Estimated by a model fitted to DFT

At the ML-estimated r²SCAN+rVV10 level, Pnma BaCO3(001) on F-43m SiC(111)A shows a separation work of 1.5 J/m². According to ML-estimated r²SCAN+rVV10, P-3m1 TiSe2(0001) on R-3m RbSmS2(11-20) (remark: this method failed a lab check: work of separation) has a separation work of 0.4 J/m². At the ML-estimated r²SCAN+rVV10 level, SrTa₂O₆ (100) on a MgS (100) substrate shows a separation work of 0.8 J/m². At the ML-estimated r²SCAN+rVV10 level, MoB (001) on a ScRh₃ (110) substrate shows a separation work of 4.8 J/m².